Surrogate-model predictions for materials that may not exist (not first-principles results):

LiLu2CuSe4 in R3m | ML-r2SCAN+rVV10 | enthalpy of formation: -1.62 eV atom⁻¹
CsSbO3 in R-3 | ML-optB86b-vdW | enthalpy of formation: -1.68 eV atom⁻¹